Estimates, from a fitted model

For each compound: ML-estimated ΔH_f [eV/at.]; ML-estimated thermal conductivity [W m⁻¹ K⁻¹]; ML-estimated melting point [K]; ML-estimated atomic volume [Å³]; ML-estimated Young's modulus E [gigapascals]
InCoS2.492Se0.5: -0.60 2.60 1238 19.79 73
hexagonal Mn2Zn (P63/mmc): -0.08 18.3 1367 13.65 150
F6K2Ru: -2.57 1.60 881 14.97 37
V4La: 0.09 6.7 1439 18.11 70
CeI4K: -1.70 0.60 880 43.3 17
AuLi: -0.48 90 1096 15.13 60
Br3K: -1.05 0.57 464 33.5 12
Br4SeW: -0.52 1.05 523 30.5 19
K2Mg3Se4: -1.50 1.60 1373 27.4 37
Rh(BO2)3: -2.23 18.6 1464 8.49 310
NaSmHCS4: -1.06 1.01 940 19.52 40
As2GeO8Sr: -1.99 3.57 1365 13.09 110
CuTa3: 0.02 15.5 2057 16.66 230
SrSnGe2O7: -2.27 2.49 1749 13.95 120
AlNa3O3: -2.39 3.05 1359 13.13 80
AlO8P2Y: -3.19 4.17 1481 11.49 160
F18I3Li5O6Ta2: -2.42 0.79 624 13.56 37
F3N: -0.56 2.02 76.7 15.70 7.2
Pnma EuBr2: -2.37 0.94 1022 31.5 31
BrCsF4: -1.71 0.57 438 20.7 15
Br6K2S: -0.91 0.71 768 30.6 20
Ti5C3: -0.87 21.0 2780 12.33 280
tetragonal BrCaI (P4/nmm): -2.11 1.36 999 36.5 21
BHfRh3: -0.83 5.01 1964 13.47 260